Estimates, from a fitted model

For each compound: ML-estimated band gap [electronvolts]; ML-estimated formation enthalpy [eV atom⁻¹]; ML-estimated thermal conductivity κ [W m⁻¹ K⁻¹]; ML-estimated fusion temperature [K]; ML-estimated Debye temperature [K]
SrNa0.1Li0.9Sb 1.33, -1.0, 1.9, 1402, 258
Zn2AsPO7 4.97, -2.0, 3.2, 1268, 444
Ga4Ge3 0.70, -0.03, 4.4, 549, 302
RbEuSn2P5Se16 1.61, -0.51, 0.77, 879, 156
InAgHg2S4 1.10, -0.37, 0.8, 1129, 170
TmAs0.7P0.3O4 6.05, -2.9, 6.4, 1884, 458
Sb3ClO4 3.12, -1.4, 1.6, 890, 230
Ba2Cr9Cd6O28 1.41, -2.1, 2.3, 1474, 398
B0.7Al0.3As 1.76, -0.19, 110, 1674, 535
HoAgF4 5.53, -3.3, 1.4, 1153, 280
AlN0.84As0.16 4.17, -1.4, 16, 2312, 751
Hg2GeSe3.6O0.4 1.30, -0.34, 0.51, 909, 157
Cd0.19Zn0.81Se 2.38, -0.8, 3.8, 1571, 250
Na2CoGeS4 2.21, -0.9, 1.9, 1128, 274
B0.9989Fe0.0011N 5.95, -1.4, 500, 2123, 1863
BaNa2GeO4 4.87, -2.4, 2.3, 1620, 364
ReOSe 1.02, -0.9, 12, 1706, 341
InN0.97Sb0.03 0.76, -0.07, 40, 1542, 376
K2TeMoO6 3.69, -1.9, 1.3, 971, 266
La2Pd0.6C1.4O2 1.37, -2.2, 3.1, 1868, 307
H4PbO4 3.21, -1.0, 2.0, 609, 303
Zr2Ta2O9 4.55, -3.4, 4.1, 2296, 498
CaCr2H4O6 2.97, -1.9, 2.1, 1221, 579
Rb2Zn3Se4 3.04, -1.1, 1.1, 1283, 200